Surrogate-model predictions

Q: What does ML-r²SCAN+rVV10 give for bcc K(100) on a cubic SrS(100) substrate (remark: this method failed a lab check: work of separation)?
A: The work of separation per unit area is 0.24 J/m².

Task: estimate the ML-r²SCAN+rVV10 result for Cmmm Ta5B6(010) on P42/mnm MgH2(110) (remark: this method failed a lab check: work of separation).
Answer: work of separation per unit area 1.79 J/m²